# Estimates from a network trained on simulations for materials that may not exist

ML-RPBE run on AlGa2 (Cmmm, no. 65), (131) facet finished: adsorption energy of CO by RPBE = -0.27 eV
ML-r²SCAN with HSE06 band edges run on Be7CuO8 (Cm, no. 8), Be vacancy defect, in the growth that favours it most (remark: further charges may be stable) finished: formation energy with Fermi level in mid gap = 1.81 eV